formula  symmetry  method  mean electron effective mass [m_e]
triclinic Li15TlTa16O48  P-1  ML-r²SCAN  1.75
orthorhombic Sr7CaSn2Se12  Fmmm  ML-r²SCAN  0.38
monoclinic Zn2Ga3HgSe6  C2/c  ML-HSE06 with spin-orbit coupling where it matters, over all directions  0.225
orthorhombic GaKN2  Pnma  ML-r²SCAN  0.54